Machine-learning estimates for possibly hypothetical materials (not simulated directly)

Task: estimate the ML-r²SCAN result for paired Rh-on-La and La-on-Rh antisites in cubic Li2La3Sb2Rh5O16 [Ia-3d] (charge: 0).
Answer: energy to exchange two nearby atoms 3.6 eV

Task: estimate the ML-r2SCAN+rVV10 with HSE06 band edges result for a TaSe2 contact to single-layer ZrSe2 (remark: this method failed a lab check).
Answer: electron barrier 0.6 eV

Task: estimate the ML-r2SCAN with HSE06 band edges result for ErGa2 on diamond(110) (remark: this method failed a lab check; 4f levels left out).
Answer: electron barrier 4.2 eV

Task: estimate the ML-r²SCAN result for hexagonal La3Ta4Tl3Cd3W5 (11-28) [P63/mmc].
Answer: work function 3.6 eV